Machine-learning estimates, not calculations

Compound & Symmetry & System & Method & Remark & Result \\
\hline
hexagonal GaN & - & As incorporated on the N sublattice neighboring La incorporated on the Ga sublattice (As$_{N}$–La$_{Ga}$) & ML-predicted hybrid DFT (HSE06) & shallow levels aren't counted & (2+/+) charge transition level above the VBM 0.47 eV \\
monoclinic ZrO$_2$ & - & O vacancy neighboring a Cu interstitial defect (V$_{O}$–Cu$_{i}$) & ML-hybrid DFT (HSE06) & shallow levels aren't counted & (+/0) charge transition level above the VBM 4.62 eV \\
monoclinic HfO$_2$ & P2$_1$/c & Lu incorporated on the Hf sublattice neighboring N incorporated on the O sublattice (Lu$_{Hf}$–N$_{O}$) & surrogate hybrid DFT (HSE06) & shallow levels aren't counted & (5+/4+) charge transition level above the VBM 0.33 eV \\
4H-SiC & P63mc & Ge on Si's site next to Te on Si's site & estimated hybrid DFT (HSE06) & shallow levels aren't counted & (2+/+) charge transition level above the VBM 2.3 eV \\
zircon-type HfSiO$_4$ & - & C incorporated on the Si sublattice neighboring N incorporated on the O sublattice (C$_{Si}$–N$_{O}$) & ML-predicted hybrid DFT (HSE06) & shallow levels aren't counted & (+/0) charge transition level above the VBM 2.27 eV \\
alpha-Al$_2$O$_3$ & - & Cl incorporated on the O sublattice neighboring W incorporated on the Al sublattice (Cl$_{O}$–W$_{Al}$) & estimated hybrid DFT (HSE06) & shallow levels aren't counted & (+/0) charge transition level above the VBM 5.83 eV \\
cubic CeO$_2$ & - & Mg incorporated on the Ce sublattice neighboring Si incorporated on the Ce sublattice (Mg$_{Ce}$–Si$_{Ce}$) & ML-hybrid DFT (HSE06) & shallow levels aren't counted & (+/0) charge transition level above the VBM 0.86 eV \\
BN & F$\bar{4}$3m & Ti incorporated on the B sublattice neighboring a Co interstitial defect (Ti$_{B}$–Co$_{i}$) & estimated hybrid DFT (HSE06) & shallow levels aren't counted & (-/2-) charge transition level above the VBM 5.69 eV \\
tetragonal SrTiO$_3$ & - & C incorporated on the Sr sublattice neighboring Cl incorporated on the O sublattice (C$_{Sr}$–Cl$_{O}$) & ML-predicted hybrid DFT (HSE06) & shallow levels aren't counted & (+/-) charge transition level above the VBM 3.05 eV \\
cassiterite (SnO$_2$) & - & Mg incorporated on the Sn sublattice neighboring Si incorporated on the Sn sublattice (Mg$_{Sn}$–Si$_{Sn}$) & ML-hybrid DFT (HSE06) & shallow levels aren't counted & (2+/+) charge transition level above the VBM 0.08 eV \\
rutile TiO$_2$ & - & Sn incorporated on the Ti sublattice neighboring a N interstitial defect (Sn$_{Ti}$–N$_{i}$) & ML-predicted hybrid DFT (HSE06) & shallow levels aren't counted & (4+/3+) charge transition level above the VBM 0.4 eV \\
cubic Y$_2$O$_3$ & Ia$\bar{3}$ & Ti incorporated on the Y sublattice neighboring W incorporated on the Y sublattice (Ti$_{Y}$–W$_{Y}$) & ML-predicted hybrid DFT (HSE06) & shallow levels aren't counted & (0/-) charge transition level above the VBM 4.88 eV \\
wurtzite AlN & - & Al antisite on the N site neighboring Mn incorporated on the Al sublattice (Al$_{N}$–Mn$_{Al}$) & ML-estimated hybrid DFT (HSE06) & shallow levels aren't counted & (-/2-) charge transition level above the VBM 4.78 eV \\
α-Ge & - & substitutional La impurity neighboring a Ni interstitial defect (La$_{Ge}$–Ni$_{i}$) & ML-predicted hybrid DFT (HSE06) & shallow levels aren't counted & (0/-) charge transition level above the VBM 0.49 eV \\
InGaZnO$_4$ & P2/m & Ca incorporated on the Ga sublattice neighboring Cd incorporated on the Zn sublattice (Ca$_{Ga}$–Cd$_{Zn}$), an ordered alloy & ML-predicted hybrid DFT (HSE06) & shallow levels aren't counted & (0/-) charge transition level above the VBM 0.64 eV \\
beta-Si3N4 & P63/m & interstitial Si next to interstitial vanadium (V, which isn't a vacancy) & ML-estimated hybrid DFT (HSE06) & shallow levels aren't counted & (3+/2+) charge transition level above the VBM 1.32 eV \\